Learned estimates of DFT results for known or invented materials (not calculations)

Task: estimate the ML-DFT-HSE06 result for the (001) face of ZnVO₂(PO₄) (#14) (from the bulk band edges).
Answer: ionization energy 9.12 eV

Task: estimate the ML-DFT-HSE06 result for a (101)-oriented Li₃Tl₂Ga₃Te₉ surface (#89) (from the bulk band edges).
Answer: ionization energy 5.51 eV

Task: estimate the ML-DFT-r2SCAN result for the (110) face of NaBiTi₂O₆ (NBT) (#26) (from the bulk band edges).
Answer: ionization energy 6.46 eV

Task: estimate the ML-DFT-r2SCAN result for a (010)-oriented CoInVS₃ surface (#11) (from the bulk band edges).
Answer: ionization energy 4.78 eV

Task: estimate the ML-DFT-HSE06 result for a (10-14)-oriented SrLa₂ZrO₆ surface (#148) (from the bulk band edges).
Answer: ionization energy 6.25 eV

Q: What does ML-DFT-r2SCAN give for a (100)-oriented Rb₂PdS₂ surface (#4) (from the bulk band edges)?
A: The ionization energy is 2.85 eV.

Task: estimate the ML-DFT-r2SCAN result for the (101) surface of LaLiMgS3 (P21/m) (from the bulk band edges).
Answer: ionization energy 5.63 eV

Q: What does ML-DFT-HSE06 give for the (11-23) surface of KMoAsS (R3m) (from the bulk band edges)?
A: The ionization energy is 3.39 eV.